melt-quenched amorphous Bi0.33Ba0.32Si0.24B0.11O0.824N0.424
functional: ML-r²SCAN with HSE06's shift
remark: a learned potential made the glass; this method failed a lab check
estimated E_Tauc: 2.92 eV

Ca16PtSi7O32 (#1)
functional: ML-r2SCAN
shear modulus G: 48.7 GPa

Zr2PdSi2 (C2/m)
functional: ML-r2SCAN
shear modulus G: 85 GPa

melt-quenched amorphous Bi67As16Se7S10 (at.%)
functional: ML-r²SCAN with HSE06's shift
remark: a learned potential made the glass; this method failed a lab check
estimated E_Tauc: 0.66 eV

Ba15Ru3O19 (#47)
functional: ML-r2SCAN
estimated E_gap: 0.00 eV

titanium aluminide/β-Ga2O3(100) Schottky contact
functional: ML-r2SCAN
energy per unit interface area: -2.93 J/m^2

amorphous Sn21Te57Se22
functional: ML-r2SCAN
remark: a learned potential made the glass
low-frequency dielectric constant: 30.7

KCu2SiO2F3 (#81)
functional: ML-HSE06
E_form: -2.20 eV/atom

HfZr2Mn9 (#156)
functional: ML-r2SCAN
bulk elastic modulus: 77 GPa

Ca2RuSi2 (C2/m)
functional: ML-HSE06
estimated E_gap: 0.00 eV

Cu8Si (I4/mmm), Si and Cu on each other's sites, charge: 0
functional: ML-r2SCAN
energy required to interchange two atoms on nearby lattice sites: 0.34 eV

amorphous B42Zn41Ge13Al4 oxide
functional: ML-r2SCAN
remark: a learned potential made the glass
low-frequency dielectric constant: 8.0